We used a machine-learned model to estimate what the named method would give for every value below; these are not calculations or measurements. Some random noise has been added.

For reference, the surrogate DFT-r2SCAN work of separation for the ruthenium aluminide (110)/Hf-terminated strontium hafnate (101) boundary decorated with H at a dose of 4.5e14 cm^-2 (remark: not checked against measurements) is 1.16 J/m2.
Surrogate r2SCAN+rVV10 relaxed work of separation (cost per unit area of detaching the film, with the impurity on the more favourable face) for indium(101)/tantalum hemicarbide (0001) with S at 4.0 atoms per nm² between film and substrate (remark: this method has passed no lab check, and failed one on pairs that react): 1.7 J/m2.
In surrogate DFT-r2SCAN, the relaxed separation work (lower of the values for leaving the impurity on the film or on the substrate) associated with Zr-terminated zirconium diboride (0001) coated with iron(110), with 9.6e14 Mn atoms per square centimetre at the boundary (remark: not checked against measurements) is 4.8 J/m2.
With surrogate r2SCAN+rVV10, the work of adhesion (energy per area to part the interface into relaxed surfaces, leaving the impurity where the energy is lower) for the interface between tin(100) and titanium monosilicide (210) containing 8.9 S atoms per square nanometre (remark: this method has passed no lab check, and failed one on pairs that react) is 0.5 J/m2.
If you need the relaxed separation energy per unit area for the tin(100)/yttrium fluoride (001) stack with 9.2 atoms of F per square nanometre between the layers (remark: not checked against measurements), surrogate DFT-r2SCAN gives 0.9 J/m2.
Within surrogate DFT-r2SCAN, the impurity-modified work of separation for the nickel monoaluminide (110)-on-Y-terminated yttrium diboride (112̄1) interface carrying N impurities at 7.7e14 cm⁻² (remark: not checked against measurements) comes to 0.4 J/m2.
The table lists the surrogate DFT-r2SCAN relaxed separation energy per unit area for the ruthenium(0001)-on-lithium tantalate (101̄0) interface carrying an amount of F equivalent to 0.38 ML (remark: not checked against measurements) as 1.2 J/m2.
